Estimates from a network trained on simulations for possibly hypothetical materials (not calculations)

Crystal	Method	Contact potential difference [eV]
Fm-3m ThN(110) on P6/mmm YSi2(10-10)	ML-r2SCAN+rVV10	-1.81
Pm-3m HfIr3(100) on P63/mmc Ti3AlC2(0001)	ML-r2SCAN+rVV10	0.46